Properties predicted by machine learning for known or invented materials (not first-principles results):

With ML-r²SCAN+U, we obtain for the (20-1) Cu2Ga4O7 surface (C2/m) (from the bulk band edges) an ionization potential (IP) of 5.50 eV.